# Properties predicted by machine learning for materials that may not exist

[an ML model of the study of a defect (r²SCAN, against HSE06's band edges)] monoclinic Ca3Si2O7 (P21/c), S_i (remark: further charges may be stable): defect formation energy at mid-gap under the most favorable growth conditions = 2.63 eV
[ML-r2SCAN] La3VO7 (Pnma) (remark: without LO-TO splitting): highest Γ-point phonon frequency = 872 cm^-1
[ML-r2SCAN] monoclinic Mg(IO3)2 (P21): static dielectric constant ε_0 = 7.5
[ML-r2SCAN] monoclinic Mg5Bi6Sb4Pt8 (C2): bulk elastic modulus = 94 GPa
[ML-r2SCAN] CaCd3F8 (Pm-3m): effective mass of holes = 3.4 mₑ
[ML-r2SCAN] non-crystalline Bi23Si40Se37 (at.%) (remark: a learned potential made the glass): static dielectric constant ε_0 = 13.7
[ML-r²SCAN with HSE06 band edges] triclinic HoTiBe2Co3O10 (P-1), Ho_i, Δμ at the growth limit of lowest defect ΔH_f (remark: further charges may be stable): defect formation energy with E_F halfway between the VBM and CBM = 6.18 eV
[ML-r2SCAN] tetragonal TiMg3N (titanium magnesium nitride) (P4/nmm): bulk elastic modulus = 78 GPa
[ML-r²SCAN with HSE06 band edges] CoSi2 on 4H-SiC(0001) (remark: this method failed a lab check): E_c − E_F at the interface = 1.28 eV
[ML-r2SCAN] a-SiO2/a-HfO2 interface with P–Nb oxide interlayer (cation ratio 75:25) (remark: a learned potential made the glass; this method failed a lab check; the HfO2 is largely crystalline): shift in threshold voltage = -0.473 V
[ML-r2SCAN] monoclinic Sr7Hf2Th3P6S24O8 (P21/c): predicted bandgap energy = 2.43 eV
[ML-HSE06] non-crystalline Mg0.52Si0.29La0.19O1.02N0.24 (remark: a learned potential made the glass): predicted band gap E_g including band-tail states = 4.06 eV
[ML-r²SCAN+rVV10] I4/mcm TiSb2(110) on Pnma Ni2Si(001), fit 4 (remark: this method failed a lab check): work of separation per unit area = 2.70 J/m2
[ML-r2SCAN] orthorhombic TaNb13TlAg2BiO39 (Cmc21) (remark: without LO-TO splitting): highest Γ-point phonon frequency = 970 cm^-1
[ML-r²SCAN+rVV10 with HSE06 band edges] LiScBeP2 (P3m1), P vacancy (remark: further charges may be stable): (0/−) charge transition level above the VBM = 0.91 eV
[ML-PBEsol] SrBi4ThN6 (Cm) (remark: without LO-TO splitting): highest Γ-point phonon frequency = 660 cm^-1
[ML-r²SCAN with HSE06 band edges] rhombohedral Li2TaVO6 (lithium tantalum vanadium oxide) (R3), Va_O (remark: further charges may be stable): (+/0) charge transition level above the VBM = 3.76 eV
[ML-r²SCAN+U] monoclinic K6Co2O7 (potassium cobalt oxide) (P21/c), Vac_O^{0}, in the oxygen-rich limit: formation energy E_f = 1.77 eV
[ML-HSE06] rhombohedral ZnIn2SnO6 (zinc indium tin oxide) (R3): ΔH_f = -1.60 eV per atom
[ML-LDA] trigonal intermetallic Y6Au5 (P-31m): shear modulus = 26.6 GPa
[ML-HSE06] Cs2KFe2Br6 (P42/mcm): predicted bandgap energy = 1.80 eV
[ML-HSE06+SOC] CdZnO (Cd content 25%)/In0.0625Al0.625Ga0.3125N heterojunction, pseudomorphic on GaN(0001) (remark: this method failed a lab check): VBO (Cd0.25Zn0.75O − In0.0625Al0.625Ga0.3125N) = 0.54 eV
[ML-r²SCAN+U and HSE06] spinel LiCrGeO4 (Imma): ε_∞ = 3.67
[ML-r²SCAN+rVV10] single-layer MoSSe (S side down)/Sn(100): unrelaxed work of adhesion = 0.44 J/m2
[ML-r2SCAN] tetragonal BaCoIrGe2 (barium cobalt iridium germanide) (I-4m2), Vac_Ge^{0}, in the germanium-rich limit: formation energy E_f = 2.93 eV
[ML-r²SCAN+rVV10] triclinic C13H14Nd4O4 (P-1): average electron effective mass = 4.5 mₑ
[ML-r2SCAN] Zr3Nb/HfO2 stack (remark: a learned potential made the glass): unrelaxed W_sep = 3.65 J/m2
[ML-r²SCAN+rVV10] Pb(111)–Ru-terminated RuSi(111) interface (remark: this method failed a lab check): interface separation energy = 1.70 J/m2
[ML-HSE06+SOC] AlAsP (P content 81.25%)/Si heterojunction, pseudomorphic on Ge(110) (remark: this method failed a lab check): CBO (Si − AlAs0.1875P0.8125) = -0.20 eV
[ML-r²SCAN+U] monoclinic Ni2Cr3W(PO4)6 (P21/c): effective mass of holes = 14.9 mₑ
[ML-r2SCAN] orthorhombic NaSr2CuAs2 (sodium strontium copper arsenide) (Pmmn): ε_elec from r2SCAN = 8.9
[ML-r2SCAN] tetragonal intermetallic Dy5AuBi4 (105) (P4/mmm): WF = 3.70 eV